| Crystal | Symmetry | Functional | Remark | Result |
|---|---|---|---|---|
| KY3Si2O8F2 | C2/c | ML-r2SCAN | without LO-TO splitting | top zone-centre optical mode 1022 cm⁻¹ |
| amorphous Sb26Se74 | - | an ML model of a learned potential | - | ρ 4.98 g/cm^3 |